Surrogate-model predictions

| formula | theory | remark | ideal work of separation [J/m²] |
|---|---|---|---|
| Pm-3m TiRe(110) on P4/nmm BaHCl(001) | ML-predicted r2SCAN+rVV10 | this method failed a lab check: work of separation | 0.87 |
| Pd(001)/Hf-terminated orthorhombic perovskite-type SrHfO3(010) | ML-predicted r2SCAN+rVV10 | this method failed a lab check: a work of adhesion's change between two substrates | 1.49 |
| V3Sn(110) [Pm-3n]/FePd(001) [P4/mmm] | ML-predicted r2SCAN+rVV10 | - | 6.21 |
| I41/amd Sn(110) on Pnnm RuSb2(110) | ML-predicted r2SCAN+rVV10 | this method failed a lab check: work of separation | 1.33 |
| Ge2As2Te5(0001) [P-3m1]/MoS2(0001) [R3m] | ML-predicted r2SCAN+rVV10 | - | 0.29 |
| PdHg(110) [P4/mmm]/Bi2Se3O10(11-1) [C2/c] | ML-predicted r2SCAN+rVV10 | this method failed a lab check: work of separation | 0.53 |
| In(101)/berlinite-type GaPO4(01−12) | ML-predicted r2SCAN+rVV10 | this method failed a lab check: a work of adhesion's change between two substrates | 0.31 |
| ThNi2(10-10) [P6/mmm]/YGe(001) [Cmcm] | ML-predicted r2SCAN+rVV10 | - | 3.48 |
| MgPd(110) [Pm-3m]/CsPbBr3(110) [Pm-3m] | ML-predicted r2SCAN+rVV10 | this method failed a lab check: work of separation | 0.55 |
| P4/mmm MnPd(001) on P63/mmc WSe2(0001) | ML-predicted r2SCAN+rVV10 | this method failed a lab check: work of separation | 0.96 |
| Pt2Si(112) [I4/mmm]/W(110) [Pm-3n] | ML-predicted r2SCAN+rVV10 | - | 4.3 |
| TiAl(101) on Zr-ended Zr2SnC(0001) (211 MAX structure) | ML-predicted r2SCAN+rVV10 | this method has passed no lab check, and failed one on pairs that react | 3.63 |
| NbGe2(10-10) [P6222]/GaSe(0001) [P63/mmc] | ML-predicted r2SCAN+rVV10 | this method failed a lab check: work of separation | 0.7 |
| Pnma NiSi(011) on Pnma Nb2C(100) | ML-predicted r2SCAN+rVV10 | - | 4.67 |
| R-3m MgB9N(0001) on Pnma K2SO4(100) | ML-predicted r2SCAN+rVV10 | - | 0.91 |
| TiC(100) [Fm-3m]/LaSb(100) [Fm-3m] | ML-predicted r2SCAN+rVV10 | - | 1.15 |
| NbSe2(0001) [P63/mmc]/W2C(101) [Pbcn] | ML-predicted r2SCAN+rVV10 | - | 2.47 |
| Pt2Ge(10-10) [P-62m]/TaMoN(001) [P4/nmm] | ML-predicted r2SCAN+rVV10 | - | 2.08 |
| Cu(110) [Fm-3m]/SrSn(001) [Cmcm] | ML-predicted r2SCAN+rVV10 | - | 1.76 |
| Ti2Se(100) [Pnnm]/TaN(100) [Fm-3m] | ML-predicted r2SCAN+rVV10 | - | 2.42 |
| ScRh3(100) [Pm-3m]/ZrNi3(10-10) [P63/mmc] | ML-predicted r2SCAN+rVV10 | - | 4.67 |
| La(0001) [P63/mmc]/ZrIr3(111) [Pm-3m] | ML-predicted r2SCAN+rVV10 | - | 3.65 |
| SrNb4O6(001) [P4/mmm]/NbTe4(100) [P4/mcc] | ML-predicted r2SCAN+rVV10 | - | 1.18 |
| LiPd(0001) [P-6m2]/HfS3(001) [P21/m] | ML-predicted r2SCAN+rVV10 | this method failed a lab check: work of separation | 2.06 |